Surrogate-model predictions

Task: estimate the estimated r2SCAN+rVV10 result for tetragonal MnIr(110) grown on orthorhombic Ba2ZnSb2(011) (remark: this method failed a lab check: work of separation).
Answer: work of separation (WoS) 2.1 J/m^2

Q: What does estimated r2SCAN+rVV10 give for NiAl(110) on VN(001) (rock salt structure) (remark: this method has passed no lab check, and failed one on pairs that react)?
A: The interfacial cleavage energy is 1.56 J/m^2.

Q: What does estimated r2SCAN+rVV10 give for P63/mmc C(0001) on Fm-3m Al(100)?
A: The work of separation (WoS) is 0.23 J/m^2.

Task: estimate the estimated r2SCAN+rVV10 result for CrB-type TaB(111) grown on tetragonal MnGa(001).
Answer: work of separation (WoS) 4.3 J/m^2

Q: What does estimated r2SCAN+rVV10 give for trigonal ZrSe2(0001) grown on cubic ZnS(111)A?
A: The work of separation (WoS) is 0.3 J/m^2.

Q: What does estimated r2SCAN+rVV10 give for hexagonal Zr5Ge3(0001) grown on orthorhombic Ag2BaSnSe4(010) (remark: this method failed a lab check: work of separation)?
A: The work of separation (WoS) is 2.25 J/m^2.

Task: estimate the estimated r2SCAN+rVV10 result for H-phase Ti2AlN(0001) grown on cubic Cs2TeBr6(111) (remark: this method failed a lab check: work of separation).
Answer: work of separation (WoS) 1.76 J/m^2

Task: estimate the estimated r2SCAN+rVV10 result for hexagonal ZrB2(10-11) grown on cubic InSb(111)A (remark: this method failed a lab check: work of separation).
Answer: work of separation (WoS) 1.72 J/m^2

Q: What does estimated r2SCAN+rVV10 give for hexagonal Y5Ge3(0001) grown on trigonal CaMg2As2(0001) (remark: this method failed a lab check: work of separation)?
A: The work of separation (WoS) is 1.55 J/m^2.

Q: What does estimated r2SCAN+rVV10 give for cubic LaS(100) grown on tetragonal VNi3(112)?
A: The work of separation (WoS) is 2.46 J/m^2.

Q: What does estimated r2SCAN+rVV10 give for Ga(010) on HfO2(111) (baddeleyite structure) (remark: this method failed a lab check: a work of adhesion's change between two substrates)?
A: The interfacial cleavage energy is 0.67 J/m^2.

Q: What does estimated r2SCAN+rVV10 give for corundum-type Cr2O3(01-12) grown on hexagonal AlN(11-20)?
A: The work of separation (WoS) is 3.74 J/m^2.